{"compound": "Ga2Be3Si6O18", "space_group": "#192", "method": "ML-r2SCAN meta-GGA", "r2SCAN-BTE orientationally averaged lattice thermal conductivity at 300 K in the isotopically pure limit [W/mK]": 13.2}
{"compound": "a-Hf0.82Nb0.18O2.09", "method": "ML-r²SCAN with HSE06's shift", "remark": "a learned potential made the glass; this method failed a lab check", "predicted Tauc gap [eV]": 4.40}
{"compound": "P21/m ZrSe3(001) on F-43m AlSb(111)B", "method": "ML-r²SCAN+rVV10 with HSE06 band edges", "valence band offset (film relative to the substrate) [eV]": -0.45}
{"compound": "vanadium nitride (100)/1L-SnSe2 junction", "method": "ML-r²SCAN+rVV10", "unrelaxed work of adhesion [J m⁻²]": 0.88}
{"compound": "KTlAl2I8", "space_group": "P-1", "method": "ML-r²SCAN+rVV10", "hole effective mass m_p* [m_e]": 2.74}
{"compound": "MoIn3Y2N7", "space_group": "#8", "system": "Mg-on-In substitution, in the growth that favours it most", "method": "ML-r²SCAN with HSE06 band edges", "remark": "further charges may be stable", "formation energy (E_F = E_g/2) [eV]": 0.96}
{"compound": "(11-20) TlF3 surface", "space_group": "#148", "system": "from the bulk band edges", "method": "ML-HSE06 hybrid DFT", "E_vac − E_VBM [eV]": 11.36}
{"compound": "Zn3Zr12SrN7", "space_group": "#2", "system": "neutral missing N atom, N-rich", "method": "ML-r2SCAN meta-GGA", "formation energy [eV]": 4.06}
{"compound": "RhPb/silicon(100) interface", "method": "ML-r²SCAN with HSE06 band edges", "remark": "this method failed a lab check", "electron injection barrier [eV]": 0.61}
{"compound": "(01-11) Sc2O2Se surface", "space_group": "#164", "method": "ML-r2SCAN meta-GGA", "E_vac − E_VBM [eV]": 4.98}
{"compound": "(11-22) Hg2Zr surface", "space_group": "#191", "method": "ML-r2SCAN meta-GGA", "work function φ [eV]": 4.06}
{"compound": "RhYTeO6", "space_group": "#163", "method": "ML-HSE06 hybrid DFT", "high-frequency dielectric constant": 4.20}
{"compound": "cubic strontium chloride (111)/rock-salt lutetium nitride (100) stack", "method": "ML-r²SCAN+rVV10", "remark": "this method failed a lab check", "interface separation energy [J m⁻²]": 0.38}
{"compound": "a-Ta0.82Li0.14B0.04O2.18", "method": "ML-r²SCAN with HSE06's shift", "remark": "a learned potential made the glass; this method failed a lab check", "predicted Tauc gap [eV]": 4.69}
{"compound": "Hf3Co2O8", "space_group": "#31", "method": "ML-r2SCAN meta-GGA", "compression modulus [GPa]": 159}
{"compound": "(11-22) U5Sb3S surface", "space_group": "#193", "method": "ML-r²SCAN+rVV10", "work function φ [eV]": 3.51}
{"compound": "osmium(0001)–La-terminated X1 oxyorthosilicate-structured lanthanum oxyorthosilicate (010) interface", "method": "ML-r²SCAN+rVV10 with HSE06 band edges", "electron injection barrier [eV]": 2.72}
{"compound": "CdCaSrAs2", "space_group": "#36", "method": "ML-r²SCAN+rVV10", "formation energy from the elements [eV/atom]": -1.16}
{"compound": "WMgBa2O6", "space_group": "#225", "system": "K-on-Ba substitution", "method": "ML-HSE06 hybrid DFT", "remark": "further charges may be stable", "trap level E_t − E_v (-1/0) [eV]": 0.52}
{"compound": "K2HgSe2O6", "space_group": "#166", "method": "ML-r2SCAN meta-GGA", "formation energy from the elements [eV/atom]": -1.18}
{"compound": "ordered Hg0.5Zn0.5Te", "space_group": "#8", "system": "at 300 K", "method": "ML-r²SCAN+rVV10", "isotopically pure κ_ph [W/mK]": 1.00}
{"compound": "gallium nitride/In0.375Al0.1875Ga0.4375N heterojunction, pseudomorphic on GaN(0001)", "method": "ML-HSE06 + spin-orbit coupling", "remark": "this method failed a lab check", "valence band offset (first layer relative to the second layer) [eV]": -0.25}
{"compound": "ZnAg2GeS4", "space_group": "#121", "system": "at 300 K", "method": "ML-r2SCAN meta-GGA", "isotopically pure κ_ph [W/mK]": 1.18}
{"compound": "palladium(111)/1L-ZrS2 junction", "method": "ML-r²SCAN+rVV10 with HSE06 band edges", "remark": "this method failed a lab check", "electron injection barrier [eV]": 0.62}
{"compound": "Cr3Ge/gallium phosphide (100) interface", "method": "ML-r²SCAN with HSE06 band edges", "remark": "this method failed a lab check", "electron injection barrier [eV]": 1.18}
{"compound": "W2O11V2", "space_group": "#62", "system": "H interstitial, in the growth that favours it most", "method": "ML-r²SCAN with HSE06 band edges", "remark": "further charges may be stable", "formation energy (E_F = E_g/2) [eV]": -0.98}
{"compound": "NbCrSe4", "space_group": "#225", "method": "ML-r²SCAN+rVV10", "formation energy from the elements [eV/atom]": -0.78}
{"compound": "Pd2MgCa3F12", "space_group": "#2", "system": "at 300 K", "method": "ML-r2SCAN meta-GGA", "isotopically pure κ_ph [W/mK]": 2.41}
{"compound": "Mg2Pt3O8", "space_group": "C2/m", "method": "ML-r2SCAN meta-GGA", "remark": "without LO-TO splitting", "highest-frequency Γ mode without LO–TO splitting [cm-1]": 671}
{"compound": "In5FeHf2", "space_group": "#123", "method": "ML-GGA-PBEsol", "predicted band-gap energy [eV]": 0.00}
{"compound": "a-Ge0.26As0.33S0.41", "method": "an ML model of a learned potential", "density (d) [g/cm3]": 3.54}
{"compound": "amorphous Al55Si27Ta18 oxide", "method": "ML-r2SCAN meta-GGA", "remark": "a learned potential made the glass", "static dielectric constant": 8.0}